Machine-learning estimates for known or invented materials (not first-principles results):

(0001) titanium monosilicide surface in R-3m by ML-RPBE -> E_ads(N) from RPBE -1.02 eV
CaIrO3 in R-3c, (0001) surface by ML-RPBE -> E_ads of CO (RPBE) -1.70 eV
TiMnSb in P4/nmm, (001) surface by ML-r²SCAN -> oxygen adsorption energy calculated with the r²SCAN functional -0.41 eV
(20-1) CaIrZnIn surface in C2/m by ML-RPBE -> E_ads(N) from RPBE 0.22 eV
(0001) Co3Ir2Zn2Ga4 surface in P-3m1 by ML-r²SCAN -> hydrogen adsorption energy calculated with the r²SCAN functional -0.64 eV
FeCu5Ga2 in P4/mmm, (103) surface by an ML model of the study of adsorption in HSE06 (starting from r²SCAN's structures) -> E_ads of CO (HSE06) -1.35 eV
(010) Hf2TiN3 surface in Immm by ML-RPBE -> E_ads(H) from RPBE -0.29 eV
(110) Ga6Ag2TeAs4Se3 surface in Fm-3m by an ML model of the study of adsorption in HSE06+D4 (starting from r²SCAN's structures) -> HSE06+D4 adsorption energy of hydrogen -0.17 eV